Machine-learning estimates, not calculations

## Fd-3m LaMg2(110) on P213 PdGa(110)
ML-r²SCAN+rVV10 results
work of separation: 2.88 J/m2